At the ML-r²SCAN level, the (051) orthorhombic SnTi6Hf surface (Amm2, orthorhombic) shows a surface formation energy of 1.82 J/m^2. According to ML-r²SCAN, the (110) surface of GdNi4Ag (F-43m) has a surface formation energy of 1.85 J/m^2. According to ML-r²SCAN+rVV10, the (116) monoclinic CdCu2SiTe2Se2 surface (C2, monoclinic) has a surface formation energy of 0.55 J/m^2. According to ML-r²SCAN+rVV10, the (01-12) surface of Bi3MnSe6 (R3) has a surface formation energy of 0.36 J/m^2. According to ML-r²SCAN, the (10-10) hexagonal Ir2CuO6 surface (P-62m, hexagonal) has a surface formation energy of 1.19 J/m^2. According to ML-r²SCAN+rVV10, the (111) surface of CeZrS4 (P-421m) has a surface formation energy of 0.68 J/m^2. According to ML-r²SCAN, the (101) orthorhombic NiYP2 surface (Pnma, orthorhombic) has a surface formation energy of 1.12 J/m^2. At the ML-GGA-PBEsol level, the (11-20) rhombohedral HgCu2 surface (R3m, rhombohedral) shows a surface formation energy of 1.06 J/m^2. According to ML-r²SCAN, the (103) tetragonal Pd12Na surface (I4/mmm, tetragonal) has a surface formation energy of 1.49 J/m^2. At the ML-r²SCAN level, the (30-1) surface of Y12Bi3AsO28 (C2/m) shows a surface formation energy of 0.92 J/m^2. According to ML-r²SCAN+rVV10, the (010) orthorhombic SnCu2Te3 surface (Imm2, orthorhombic) has a surface formation energy of 0.40 J/m^2. At the ML-r²SCAN level, the (001) surface of KP3O4 (P21/c) shows a surface formation energy of 0.13 J/m^2. According to ML-r²SCAN+rVV10, the (100) surface of tetragonal LaVO4 (lanthanum vanadate) (I4_1/amd, tetragonal) has a surface formation energy of 0.66 J/m^2. At the ML-r²SCAN level, the (001) surface of triclinic SrPbO3 (strontium plumbate) (P-1, triclinic) shows a surface formation energy of 0.65 J/m^2. According to ML-r²SCAN, the (101) monoclinic MnAs2O4 surface (P2_1/c, monoclinic) has a surface formation energy of 0.26 J/m^2. According to ML-r²SCAN+rVV10, the (110) surface of Bi2O2Te (Pnnm) has a surface formation energy of 0.51 J/m^2. At the ML-r²SCAN level, the (21-31) surface of Pd12Au6Li (R-3) shows a surface formation energy of 1.37 J/m^2. According to ML-r²SCAN, the (101) orthorhombic Cu3Ni2O5 surface (Immm, orthorhombic) has a surface formation energy of 1.13 J/m^2. At the ML-r²SCAN+rVV10 level, the (011) orthorhombic IrAs surface (Pnma, orthorhombic) shows a surface formation energy of 0.99 J/m^2. At the ML-r²SCAN level, the (001) tetragonal Ag2Zn2ThGeO12As2 surface (I4_1/acd, tetragonal) shows a surface formation energy of 0.91 J/m^2. At the ML-r²SCAN+U+rVV10 level, the (-111) triclinic Sr2BaO4 surface (P-1, triclinic) shows a surface formation energy of 0.66 J/m^2. At the ML-r²SCAN level, the (10-1) monoclinic Ni5In2Hf2Sb4 surface (P2, monoclinic) shows a surface formation energy of 1.31 J/m^2. According to ML-r²SCAN, the (10-1) monoclinic ZrMn3Si3MoO16 surface (C2/m, monoclinic) has a surface formation energy of 0.79 J/m^2. According to ML-r²SCAN, the (11-20) rhombohedral WNb4Ti3C8 surface (R-3m, rhombohedral) has a surface formation energy of 2.18 J/m^2.